Output of a DFT surrogate for possibly hypothetical materials (not calculations)

1. F-43m CdTe(100) on Fm-3m CsF(100): ML-r²SCAN+rVV10 with HSE06 band edges barrier height for electrons going from CsF to CdTe -2.57 eV